A fitted model's guesses for real and hypothetical materials (not calculations):

* niobium indium carbide (20-1) surface in C2/c, No. 15: ML-r2SCAN surface energy σ 1.8 J m⁻²